Estimates from a network trained on simulations for known or invented materials:

| formula | method | interface dipole [eV] |
|---|---|---|
| film of hexagonal Zr<sub>5</sub>Al<sub>3</sub>C(10-10) on trigonal BaMg<sub>2</sub>Sb<sub>2</sub>(10-11) | ML-r2SCAN+rVV10 | 1.64 |
| film of cubic CoGa(110) on spinel zinc chromite (100) | ML-r2SCAN+rVV10 | -0.94 |
| film of hexagonal manganese telluride (11-20) on rhombohedral boron(10-11) | ML-r2SCAN+rVV10 | -0.37 |
| film of hexagonal molybdenum monocarbide (10-11) on GaSbTe<sub>2</sub>(001) (Pnma) | ML-r2SCAN+rVV10 | -0.66 |
| film of bcc molybdenum(100) on half-Heusler lithium zinc nitride (110) | ML-r2SCAN+rVV10 | 1.15 |
| Fm-3m LiBr(100) on Fd-3m Si(110), fit 3 | ML-r2SCAN+rVV10 | -1.15 |
| film of zircon-type yttrium orthovanadate (100) on orthorhombic AlInN<sub>2</sub>(010) [wurtzite (10-10)] | ML-r2SCAN+rVV10 | 0.27 |
| film of fluorite-type nickel disilicide (111) on cubic aluminum phosphide (110) | ML-r2SCAN+rVV10 | -0.08 |
| Fd-3m LaRh2(110) on Fd-3m Si(111), fit 4 | ML-r2SCAN+rVV10 | -1.06 |
| film of cubic LaZn(110) on zircon-type hafnium silicate (101) | ML-r2SCAN+rVV10 | 0.94 |
| F-43m InP(110) on P-3m1 MgBr2(0001) | ML-r2SCAN+rVV10 | 0.21 |
| film of fcc aluminum(111) on tetragonal InGaP<sub>2</sub>(100) [zincblende (110)] | ML-r2SCAN+rVV10 | -0.54 |